Output of a DFT surrogate for known or invented materials (not first-principles results)

We ran ML-r2SCAN+rVV10 on La2O2Te(101) deposited on hexagonal BN(0001) (remark: this method failed a lab check) and found that its work per unit area to separate the interface into two free surfaces is 0.32 J m⁻².